Machine-learning estimates, not calculations

{"formula": "Si2N2O", "sg": "Cmc21, orthorhombic", "case": "Na–O complex (Na_i–O_N)", "xc": "ML-predicted HSE06", "binding energy for O_N• + Na_i• → (O_N–Na_i)•• (energy released on pairing) [eV]": -1.11}
{"formula": "2H-MoS2", "sg": "P63/mmc, hexagonal", "case": "Y–Li complex (YMo–LiMo)", "xc": "ML-predicted HSE06", "binding energy for EF at the CBM (energy released on pairing) [eV]": -0.84}
{"formula": "AlN", "case": "N–C complex (N_i–C_Al)", "xc": "surrogate HSE06", "binding energy for C_Al′ + N_i′ → (C_Al–N_i)′′ (energy released on pairing) [eV]": 3.51}
{"formula": "wurtzite BeO", "sg": "P63mc, hexagonal", "case": "Cu–C complex (Cu_i–C_i)", "xc": "ML-HSE06", "binding energy for EF at the VBM (energy released on pairing) [eV]": -4.71}
{"formula": "4H-SiC", "sg": "P63mc, hexagonal", "case": "Mg–As complex (MgSi–AsSi)", "xc": "estimated HSE06", "remark": "shallow levels aren't counted", "ε(-/0) − Ev [eV]": 0.8}
{"formula": "bixbyite In2O3", "sg": "Ia-3, cubic", "case": "W–Be complex (WIn–BeIn)", "xc": "ML-estimated HSE06", "binding energy for EF at midgap (energy released on pairing) [eV]": 1.45}
{"formula": "HfO2", "sg": "Pca21", "case": "N on O's site next to interstitial Na", "xc": "ML-predicted HSE06", "remark": "shallow levels aren't counted", "ε(2+/4+) − Ev [eV]": 1.5}
{"formula": "α-Al2O3", "sg": "R-3c, rhombohedral", "case": "Zr–Sn complex (ZrAl–SnAl)", "xc": "surrogate HSE06", "binding energy for Sn_Al′ + Zr_Al× → (Sn_Al–Zr_Al)′ (energy released on pairing) [eV]": 1.14}